Surrogate-model predictions

- c-Si, $\mathrm{Cl_{i}}$-$\mathrm{Fe_{i}}$: ML-HSE06 (remark: shallow levels aren't counted) (0/+) donor level above the valence band 0.98 eV
- 4H-SiC (P63mc), Al on C's site next to interstitial Na: ML-predicted HSE06 (remark: shallow levels aren't counted) (0/+) donor level above the valence band 0.98 eV